Estimated by a model fitted to DFT

compound  symmetry  case  theory  remark  position of the +2/0 level above the VBM [eV]
wurtzite GaN  P63mc  Co at an interstitial site and the Ge-on-Ga substitution side by side  estimated HSE06  shallow levels aren't counted  3.11